Surrogate-model predictions

ML-estimated r2SCAN+rVV10 predicts that P-31m Ta2N(10-10) on P-3m1 Ti2O(01-11) has a work of separation of 3.47 J/m².

ML-estimated r2SCAN+rVV10 predicts that Ni3Sn4(20-1) (C2/m) on Fe3Al2Si4(001) (Cmcm) has a work of separation of 2.79 J/m².

ML-estimated r2SCAN+rVV10 predicts that I4/mcm Ta2B(001) on Pnma Sb2Se3(101) (remark: this method failed a lab check: work of separation) has a work of separation of 2.79 J/m².

ML-estimated r2SCAN+rVV10 predicts that LaAlO3(110) (Pm-3m) on Bi2GeO5(100) (Cmc2_1) has a work of separation of 1.25 J/m².

ML-estimated r2SCAN+rVV10 gives Fddd Ag2SO4(011) on Fm-3m HgF2(110) a work of separation of 0.94 J/m².

ML-estimated r2SCAN+rVV10 gives P6/mmm CoSn(10-10) on P63/mmc Ti3SiC2(0001) a work of separation of 4.28 J/m².

ML-estimated r2SCAN+rVV10 gives Ag(111) (Fm-3m) on SrWO4(101) (I4_1/a) (remark: this method failed a lab check: work of separation) a work of separation of 0.5 J/m².

ML-estimated r2SCAN+rVV10 predicts that Al3Sc(111) on a WO3(−101) (monoclinic tungsten trioxide type) substrate (remark: this method failed a lab check: a work of adhesion's change between two substrates) has a work of separation of 1.43 J/m².